At the ML-r2SCAN+rVV10 with HSE06 band edges level, the trigonal La₂O₃(0001)/PbZrO₃(001) interface shows a valence band offset (La₂O₃ relative to PbZrO₃) of -0.43 eV.

At the ML-r²SCAN level, Hf2Rh5PtB (space group P4/mmm) shows an estimated energy band gap of 0.00 eV.

According to ML-r²SCAN, melt-quenched amorphous TiSnN (atomic ratio Ti:Sn:N = 69:8:23) (remark: a learned potential made the glass; the modulus is about 15% above a fully relaxed glass's) has a Young's modulus of 148 GPa.

According to ML-r²SCAN, tetragonal GaNaTe₂ (space group I4̄2d, tetragonal) has a r2SCAN electronic dielectric constant of 6.10.

At the ML-r²SCAN level, a hexagonal AlGaY(202̄1) slab (space group P6̄2m, hexagonal) shows a surface energy per unit area of 1.20 J/m2.

According to ML-r²SCAN, a triclinic Al₆In₁₇ScO₃₆(1̄11) slab (space group P1, triclinic) has an IP of 6.28 eV.

At the ML model of a dielectric-dependent hybrid + spin-orbit coupling level, the SrTi₀.₅Zr₀.₅O₃/KSb₀.₇₅Nb₀.₂₅O₃ interface on a (001) SrTiO₃ substrate (remark: this method failed a lab check) shows a conduction band offset (KNb₀.₂₅Sb₀.₇₅O₃ relative to SrZr₀.₅Ti₀.₅O₃) of -1.72 eV.

According to ML-r2SCAN+rVV10, P42/mnm FeGa3(111) on F-43m InP(110) (remark: this method failed a lab check) has an ideal work of separation of 1.59 J/m2.

According to ML-HSE06 + spin-orbit coupling, the InP₀.₁₈₇₅As₀.₈₁₂₅/Cd₀.₃₁₂₅Mg₀.₆₈₇₅Se₀.₆₂₅Te₀.₃₇₅ interface on a (001) Zn₀.₃₇₅Cd₀.₆₂₅Se substrate (remark: this method failed a lab check) has a conduction band offset (Cd₀.₃₁₂₅Mg₀.₆₈₇₅Se₀.₆₂₅Te₀.₃₇₅ relative to InAs₀.₈₁₂₅P₀.₁₈₇₅) of 0.96 eV.

At the ML-r2SCAN+rVV10 level, amorphous In41Ti29Cu19Ga11 oxide (remark: a learned potential made the glass) shows a Young's modulus of 106 GPa.

At the ML-HSE06 on a learned potential's paths level, diffusion of interstitial Ag in monoclinic VAgSi₂O₆ (space group C2/c, monoclinic) (ion charge: 1, path: the easiest) shows an E_mig of 0.40 eV.

At the ML-r²SCAN level, the (041) surface of CaSn (space group Cmcm) shows an electron work function of 3.48 eV.